Rough figures, taken from calculations and perturbed at random.

This section concerns the Sc–Be complex (Sc(Ga)–Be(i)) in wurtzite gallium mononitride, whose pair binding energy (energy cost of separating the pair) for neutral pair from neutral constituents in approximate hybrid DFT (HSE06) is 0.41 eV.
When the Ge–H complex (Ge(Al)–H(i)) in corundum (aluminium oxide) is treated with approximate hybrid DFT (HSE06), the pair binding energy (energy cost of separating the pair) for neutral pair from neutral constituents is about 2.7 eV.
If you need the migration barrier within the (0 0 1) plane for interstitial Sb (Sb(i)) diffusion in 4H-carborundum (q=+3), approximate hybrid DFT (HSE06) gives about 4.2 eV.
Based on approximate HSE06+SOC, the electron barrier height shift for the Se-for-Si substitution in layer 5 of a-Ti0.50(Si,Ge)0.50/Si0.5Ge0.5 interface sample 13 (site 2, NN: 1 Ge + 3 Si) is estimated at about -0.8 eV.
For the metastable trap level E_t − E_v (0/+) for the In–N complex (In(Sn)–N(O)) in rutile tin(IV) oxide, the approximate hybrid DFT (HSE06) value is 1.76 eV.
We consider boron substituted for gallium or indium at the interface between In0.5Ga0.5P and the GaAs(001) substrate (1.56×10¹⁴ cm⁻²), for which the approximate hybrid DFT (HSE06) band offset shift (In0.5Ga0.5P − GaAs) is 0.00 eV.
The valence band offset ΔE_v (positive if lower in the top layer) that approximate r2SCAN+rVV10 with HSE06 band edges assigns to monolayer BiClTe stacked on monolayer In2Se3-oct (remark: this method failed a lab check: barrier for holes) is -0.7 eV.
